| Crystal | Space group | Method | Result |
|---|---|---|---|
| Co1 Ga1 Mg2 | P6_3/mmc | ML-r²SCAN | plasma frequency 3.2 eV |
| Bi1 K1 Mg1(100) surface | Pnma | ML-r²SCAN+rVV10 | ionization potential 2.1 eV |